Estimates, from a fitted model

# ML-estimated bandgap [electronvolts]; ML-estimated enthalpy of formation from the elements [eV atom⁻¹]; ML-estimated thermal conductivity [W m⁻¹ K⁻¹]; ML-estimated highest optical phonon frequency [cm⁻¹]; ML-estimated volume per atom [Å³]
RbScSnS4 2.11, -1.4, 1.24, 390, 26.6
Ba0.75Eu0.25O 2.17, -3.0, 1.52, 267, 19.92
CuIn3Sb2Se2 0.48, -0.31, 3.27, 208, 28.8
Na3P2RhO8 2.53, -2.2, 2.40, 1139, 11.76
CdV2S6 0.84, -0.78, 2.65, 433, 19.27
Bi2W0.94Mo0.06O10Te2 3.14, -1.5, 1.02, 904, 14.56
Re0.75Os0.25O3 (Pm-3m, No. 221) 1.58, -1.4, 13.6, 946, 14.73
Zr0.4CdIn4As3.6S 0.65, -0.40, 2.43, 303, 27.2